A fitted model's guesses:

Compound	Symmetry	Case	Theory	N adsorption energy (RPBE) [eV]
NbPdSi	Pnma	(210)-oriented surface	ML-RPBE	-1.00